Estimated by a model fitted to DFT

Compound  Symmetry  System  Method  Result
ordered Hf0.5Zr0.5O2  Pc, no. 7  vacancy-Fe pair (V(Zr)–Fe(i)), ordered alloy structure  ML-estimated HSE06  pairing energy (V(Zr)′′ + Fe(i)^{••} → (V(Zr)–Fe(i))^{×}, > 0 is attractive) 4.47 eV
corundum (Al2O3)  -  Sn-vacancy pair (Sn(Al)–V(Al))  ML-estimated HSE06  pairing energy (neutral defects, > 0 is attractive) 5.61 eV
m-HfO2  -  C-W pair (C(O)–W(Hf))  ML-predicted HSE06  pairing energy (C(O)^{••••••} + W(Hf)^{••} → (C(O)–W(Hf))^{••••••••}, > 0 is attractive) -2.31 eV
monoclinic Ga2O3  -  Fe-La pair (Fe(Ga)–La(Ga))  ML-predicted HSE06  pairing energy (Fermi level at the host's own trapped hole's level, > 0 is attractive) 0.01 eV
bixbyite In2O3  Ia-3  W on In's site next to interstitial Cu  ML-predicted HSE06  pairing energy (W(In)^{•••} + Cu(i)^{•} → (W(In)–Cu(i))^{••••}, > 0 is attractive) -0.92 eV
4H-SiC  -  Mo-F pair (Mo(C)–F(i))  ML-predicted HSE06  pairing energy (neutral defects, > 0 is attractive) 3.45 eV
h-BN  P6_3/mmc, no. 194  B-Y pair (B(N)–Y(B))  ML-HSE06  pairing energy (Fermi energy at the valence band edge, > 0 is attractive) 3.13 eV
zinc-blende GaSb  F-43m  La on Ga's site next to a vacancy of Sb  ML-predicted HSE06  pairing energy (La(Ga)^{×} + V(Sb)^{•} → (La(Ga)–V(Sb))^{•}, > 0 is attractive) 0.91 eV
wurtzite GaN  P63mc  Si on Ga's site next to Sr on Ga's site  ML-HSE06  pairing energy (Si(Ga)^{•} + Sr(Ga)′ → (Si(Ga)–Sr(Ga))^{×}, > 0 is attractive) 0.69 eV
low quartz (SiO2)  -  Na-Na pair (Na(i)–Na(i))  surrogate HSE06  pairing energy (Na(i)′ + Na(i)^{•} → (Na(i)–Na(i))^{×}, > 0 is attractive) 2.23 eV
zinc-blende GaAs  F-43m  interstitial H next to interstitial Ni  ML-predicted HSE06  pairing energy (neutral defects, > 0 is attractive) 0.71 eV
alpha-quartz GeO2  -  Ti-Zn pair (Ti(Ge)–Zn(Ge))  ML-predicted HSE06  pairing energy (Ti(Ge)^{×} + Zn(Ge)′′ → (Ti(Ge)–Zn(Ge))′′, > 0 is attractive) 0.18 eV
cubic diamond (C)  -  As-Se pair (As(C)–Se(C))  ML-predicted HSE06  pairing energy (Fermi energy at the valence band edge, > 0 is attractive) -3.57 eV